Estimated by a model fitted to DFT

Pt(001) on SiO2(110) (rutile type); ML-r²SCAN+rVV10 (remark: this method failed a lab check: a work of adhesion's change between two substrates); ideal work of separation: 0.95 J m-2
Pnma PtSi(101) on Cmcm YSi(001); ML-r²SCAN+rVV10; ideal work of separation: 2.24 J m-2
Fm-3m KBr(100) on a P4_2/mnm ZnF2(110) substrate; ML-r²SCAN+rVV10; ideal work of separation: 0.39 J m-2
Fm-3m Co2FeGa(111) on a P2_1/m TaSe3(10-1) substrate; ML-r²SCAN+rVV10; ideal work of separation: 1.63 J m-2
P63/mmc Hf(0001) on P63/mmc BaNiO3(10-10); ML-r²SCAN+rVV10 (remark: this method failed a lab check: work of separation); ideal work of separation: 4.98 J m-2
P-31c Ti6O(0001) on a Fm-3m LaMg3(111) substrate; ML-r²SCAN+rVV10; ideal work of separation: 2.72 J m-2
Pm-3m BaZrO3(100) on a P4/nmm BaZrN2(001) substrate; ML-r²SCAN+rVV10; ideal work of separation: 2.76 J m-2
Fd-3m YPt2(110) on a Pm-3m ZrIr3(100) substrate; ML-r²SCAN+rVV10; ideal work of separation: 3.81 J m-2
Pm-3m ScRh3(110) on a Fm-3m InTe(110) substrate; ML-r²SCAN+rVV10; ideal work of separation: 2.6 J m-2
Cmcm SrSn(111) on a R-3m Bi(0001) substrate; ML-r²SCAN+rVV10; ideal work of separation: 0.63 J m-2
Pm-3m NdCd(111) on a P-3m1 BaMg2Bi2(0001) substrate; ML-r²SCAN+rVV10 (remark: this method failed a lab check: work of separation); ideal work of separation: 1.25 J m-2
Pm-3m BaMoO3(110) on I-42d CuInS2(110); ML-r²SCAN+rVV10 (remark: this method failed a lab check: work of separation); ideal work of separation: 1.28 J m-2
Pnma NiSi(111) on a P6_3/mmc Hf2S(0001) substrate; ML-r²SCAN+rVV10; ideal work of separation: 4.7 J m-2
Pmmn TaNi3(010) on a P6/mmm LaGa2(10-12) substrate; ML-r²SCAN+rVV10; ideal work of separation: 3.76 J m-2
TiN(001) on anti-CdI2-type Nb2C(0001); ML-r²SCAN+rVV10 (remark: this method has passed no lab check, and failed one on pairs that react); ideal work of separation: 3.04 J m-2
Im-3m Mo(110) on a C2/c VS4(11-1) substrate; ML-r²SCAN+rVV10 (remark: this method failed a lab check: work of separation); ideal work of separation: 3.13 J m-2
P-62m TaN(10-10) on Cmc21 Si2N2O(110); ML-r²SCAN+rVV10 (remark: this method failed a lab check: work of separation); ideal work of separation: 2.97 J m-2
Pm-3m ScRh3(110) on a R-3 CaPtF6(01-12) substrate; ML-r²SCAN+rVV10 (remark: this method failed a lab check: work of separation); ideal work of separation: 2.77 J m-2
P4/nmm PbClF(001) on an I4/mmm SnF4(001) substrate; ML-r²SCAN+rVV10; ideal work of separation: 0.29 J m-2
Pm-3m CuAu3(100) on an I-43d Y2C3(100) substrate; ML-r²SCAN+rVV10; ideal work of separation: 2.71 J m-2
P-6m2 WN(0001) on a Pm-3m YbIn(110) substrate; ML-r²SCAN+rVV10; ideal work of separation: 3.35 J m-2
P6_3/mmc Zr2InN(0001) on a P6_3/mmc BaAgP(11-20) substrate; ML-r²SCAN+rVV10 (remark: this method failed a lab check: work of separation); ideal work of separation: 2.43 J m-2
P4/mmm TiAl(001) on a P4/nmm LaCuOS(001) substrate; ML-r²SCAN+rVV10 (remark: this method failed a lab check: work of separation); ideal work of separation: 3.07 J m-2
Pm-3m SrMg(111) on a P6_3/mmc ZrNi3(0001) substrate; ML-r²SCAN+rVV10; ideal work of separation: 2.42 J m-2
P4/nmm ZrSiSe(001) on a Pbca HfO2(010) substrate; ML-r²SCAN+rVV10 (remark: this method failed a lab check: work of separation); ideal work of separation: 1.11 J m-2
Cmcm YSi(010) on a Pm-3n Nb3Pt(110) substrate; ML-r²SCAN+rVV10; ideal work of separation: 3.23 J m-2
Pm-3m TiTc(110) on P63/mmc Ti2GaC(10-10); ML-r²SCAN+rVV10; ideal work of separation: 3.19 J m-2
P4/mmm FePt(101) on R-3c FeBO3(0001); ML-r²SCAN+rVV10 (remark: this method failed a lab check: work of separation); ideal work of separation: 1.11 J m-2
Pmn2_1 Cu2HgSiSe4(010) on a C2/c GdNbO4(22-1) substrate; ML-r²SCAN+rVV10; ideal work of separation: 0.67 J m-2
Pm-3m RuAl(110) on I4/mmm ZrH2(101); ML-r²SCAN+rVV10; ideal work of separation: 3.37 J m-2
Cmcm LaRh(111) on F-43m BeS(110); ML-r²SCAN+rVV10 (remark: this method failed a lab check: work of separation); ideal work of separation: 0.94 J m-2
I4/mmm In(101) on a Pm-3m LaZn(111) substrate; ML-r²SCAN+rVV10; ideal work of separation: 2.08 J m-2